formula & space group & functional & highest polar longitudinal frequency [cm-1] \\
\hline
Ag$_{2}$GeTe$_{2}$Se & Cmc2$_{1}$, orthorhombic & ML-r2SCAN and r2SCAN+rVV10 & 261 \\
Sr$_{9}$Ge$_{4}$O & I4/m, tetragonal & ML-r2SCAN & 296 \\
sodium selenide (Na$_{2}$Se) & Pnma, orthorhombic & ML-r2SCAN+rVV10 and r2SCAN & 235 \\
Mg5O2(AsO4)2 & P-1 & ML-r2SCAN & 949 \\
Sr$_{2}$Cu(HSO$_{3}$)$_{2}$(SO$_{3}$)$_{2}$ & P$\bar{1}$, triclinic & ML-r2SCAN and HSE06 & 3323 \\
rubidium selenide (Rb$_{2}$Se) & Pnma, orthorhombic & ML-r2SCAN and r2SCAN+rVV10 & 146 \\
CaCdGe2As4 & I-4 & ML-r2SCAN and r2SCAN+rVV10 & 288 \\
CsRb$_{2}$Sb$_{2}$AtPd & Immm, orthorhombic & ML-r2SCAN+rVV10 and r2SCAN & 201 \\
BaIn$_{2}$HgGeTe$_{6}$ & R$\bar{3}$m, rhombohedral & ML-r2SCAN+rVV10 and HSE06 & 180 \\
BaAl$_{2}$Hf$_{3}$O$_{10}$ & Cmcm, orthorhombic & ML-r2SCAN & 885 \\
lanthanum orthoantimonate (LaSbO$_{4}$) & P3$_{1}$21, trigonal & ML-r2SCAN & 776 \\
SrB4O7 & Pmn21 & ML-r2SCAN & 1354 \\